Surrogate-model predictions

| crystal | space group | case | method | result |
|---|---|---|---|---|
| 4H-SiC | P63mc | Sn on C's site next to interstitial K | surrogate HSE | pairing energy for Sn(C)¹⁺ + K(i)¹⁺ → (Sn(C)-K(i))²⁺ (positive means attraction) -0.06 eV |
| HfO2 | Pca21 | La on Hf's site next to Si on O's site | ML-predicted HSE | pairing energy for Fermi energy at mid-gap (positive means attraction) 0.85 eV |
| α-Al2O3 | R-3c | Li on Al's site next to W on Al's site | estimated HSE | pairing energy for Li(Al)²⁻ + W(Al)³⁺ → (Li(Al)-W(Al))¹⁺ (positive means attraction) 2.94 eV |